formula & method & remark & formation energy per atom [eV atom⁻¹] \\
\hline
a-La$_{47}$W$_{31}$B$_{22}$ & ML-r2SCAN & a learned potential made the glass & 0.14 \\
glassy Ge$_{45}$As$_{23}$Te$_{18}$Se$_{14}$ & ML-r2SCAN+rVV10 & a learned potential made the glass & 0.04 \\
amorphous Ga77Si19Al4 & ML-r2SCAN & a learned potential made the glass & 0.14 \\
glassy Sc$_{2}$O$_{3}$-doped TiO$_{2}$ (4.2 mol% Sc$_{2}$O$_{3}$) & ML-r2SCAN+rVV10 & a learned potential made the glass & -3.33 \\
a-Fe$_{50}$B$_{26}$Y$_{16}$Ca$_{8}$ & ML-r2SCAN & a learned potential made the glass & 0.03 \\
a-Al$_{77}$Zr$_{14}$Ti$_{9}$ & ML-r2SCAN & a learned potential made the glass & -0.17 \\
glassy Ta$_{43}$S$_{39}$Si$_{18}$ & ML-r2SCAN+rVV10 & a learned potential made the glass & -0.64 \\
a-Fe$_{78}$P$_{13}$Y$_{9}$ & ML-r2SCAN & a learned potential made the glass & -0.10 \\
amorphous Zn59Ga33Ge8 oxide & ML-r2SCAN+rVV10 & a learned potential made the glass & -1.74 \\
glassy SiO$_{2}$-B$_{2}$O$_{3}$-BaO (15.9 mol% BaO and 13.6 mol% B$_{2}$O$_{3}$, balance SiO$_{2}$) & ML-r2SCAN+rVV10 & a learned potential made the glass & -2.94 \\
amorphous La86B14 oxide & ML-r2SCAN+rVV10 & a learned potential made the glass & -3.58 \\
amorphous Al43Ti41Zr16 oxide & ML-r2SCAN+rVV10 & a learned potential made the glass & -3.33 \\
glassy Si$_{0.48}$N$_{0.11}$H$_{0.41}$ (ρ = 2.090 g/cm³) & ML-r2SCAN+rVV10 & a learned potential made the glass & -0.05 \\
a-Fe$_{59}$B$_{22}$Co$_{14}$Ta$_{5}$ & ML-r2SCAN & a learned potential made the glass & 0.00 \\
glassy SrO-Al$_{2}$O$_{3}$-GeO$_{2}$ (27 mol% GeO$_{2}$ and 22.7 mol% Al$_{2}$O$_{3}$, balance SrO) & ML-r2SCAN+rVV10 & a learned potential made the glass & -2.92 \\
glassy Ga$_{2}$O$_{3}$-In$_{2}$O$_{3}$-ZnO-SnO$_{2}$ (23.4 mol% ZnO, 20.3 mol% SnO$_{2}$ and 19.5 mol% In$_{2}$O$_{3}$, balance Ga$_{2}$O$_{3}$) & ML-r2SCAN+rVV10 & a learned potential made the glass & -1.85 \\
amorphous As57Se36Te7 & ML-r2SCAN+rVV10 & a learned potential made the glass & 0.04 \\
amorphous Si45Al41B14 oxide & ML-r2SCAN+rVV10 & a learned potential made the glass & -2.97 \\
amorphous Si52Zr48 oxide & ML-r2SCAN+rVV10 & a learned potential made the glass & -3.26 \\
glassy Mg$_{0.68}$B$_{0.32}$O$_{0.84}$N$_{0.21}$ & ML-r2SCAN+rVV10 & a learned potential made the glass & -2.44 \\
glassy Si$_{0.7}$Mg$_{0.17}$Zr$_{0.13}$O$_{1.45}$N$_{0.26}$ & ML-r2SCAN+rVV10 & a learned potential made the glass & -2.73 \\
amorphous Si74Zr15Ti11 oxide & ML-r2SCAN+rVV10 & a learned potential made the glass & -3.09 \\
glassy S$_{91}$As$_{9}$ & ML-r2SCAN+rVV10 & a learned potential made the glass & 0.04 \\
glassy TeO$_{2}$-Bi$_{2}$O$_{3}$ (25.8 mol% Bi$_{2}$O$_{3}$, balance TeO$_{2}$) & ML-r2SCAN+rVV10 & a learned potential made the glass & -1.21 \\
glassy B$_{2}$O$_{3}$-doped TiO$_{2}$ (18.3 mol% B$_{2}$O$_{3}$) & ML-r2SCAN+rVV10 & a learned potential made the glass & -3.05 \\
amorphous Lu18.6Al17.8Si5O46.9N11.7 & ML-r2SCAN+rVV10 & a learned potential made the glass & -3.02 \\
amorphous Ge23Nb77 & ML-r2SCAN+rVV10 & a learned potential made the glass & -0.17 \\
amorphous As49Ba29Sc18B4 oxide & ML-r2SCAN+rVV10 & a learned potential made the glass & -2.51 \\
glassy SnO$_{2}$-SiO$_{2}$-HfO$_{2}$-Na$_{2}$O (35.1 mol% SiO$_{2}$, 8.2 mol% HfO$_{2}$ and 3.1 mol% Na$_{2}$O, balance SnO$_{2}$) & ML-r2SCAN+rVV10 & a learned potential made the glass & -2.30 \\
glassy Ba$_{52}$Ge$_{48}$ & ML-r2SCAN+rVV10 & a learned potential made the glass & -0.56 \\
glassy Nb$_{42}$Se$_{29}$Sn$_{21}$Sb$_{8}$ & ML-r2SCAN+rVV10 & a learned potential made the glass & -0.30 \\
glassy Si$_{0.84}$Al$_{0.16}$O$_{0.98}$N$_{0.63}$ & ML-r2SCAN+rVV10 & a learned potential made the glass & -2.15 \\